Formula & Symmetry & Case & Method & Remark & Result \\
\hline
CuMg2GaSe4 & I-42m & I_Se & ML-HSE06 hybrid DFT & further charges may be stable & donor level (+1/0) above Ev 2.10 eV \\
CdNi on ZrO2 & - & - & ML-r2SCAN meta-GGA & a learned potential made the glass & work of separation W_sep without relaxation 0.67 J/m^2 \\
Mg2Rh3PdIn2 & P-1 & - & ML-r2SCAN meta-GGA & - & B0 141 GPa \\
KAg2I3 & P-4m2 & - & ML-HSE06 hybrid DFT & - & estimated band gap 3.00 eV \\
junction between β-(Al0.75Ga0.25)2O3 and β-(In0.125Ga0.875)2O3, strained to β-Ga2O3 (010) & - & - & an ML model of a dielectric-dependent hybrid + SOC & this method failed a lab check & valence-band offset (β-Al1.5Ga0.5O3 minus β-In0.25Ga1.75O3) -0.08 eV \\
In0.3125Ga0.6875As0.1875Sb0.8125/In0.625Al0.375As0.875Sb0.125 on InP(001) & - & - & ML-HSE06 + SOC & this method failed a lab check & conduction-band offset (In0.625Al0.375As0.875Sb0.125 minus In0.3125Ga0.6875As0.1875Sb0.8125) -0.24 eV \\
strontium monoxide (SrO) & Fm-3m & H_i, in the growth that favours it most & ML-r²SCAN with HSE06 band edges & further charges may be stable & defect formation energy with EF halfway between the VBM and CBM 1.16 eV \\
Zr25.2La9.8O65 glass & - & - & ML-r²SCAN with HSE06's shift & a learned potential made the glass; this method failed a lab check & estimated optical band gap (Tauc) 5.18 eV \\
Pb2RuO3 & P4mm & - & ML-r²SCAN+U+rVV10 & - & E_form -1.06 eV atom⁻¹ \\
KTiNb6ReO21 & P312 & - & ML-r2SCAN meta-GGA & - & electron effective mass 3.0 m₀ \\
MgLu2O4 & Pnma & - & ML-r2SCAN meta-GGA & - & εs 20.5 \\
Sr6B12Sb10Rh5 & P4mm & - & ML-r2SCAN meta-GGA & - & estimated band gap 0.00 eV \\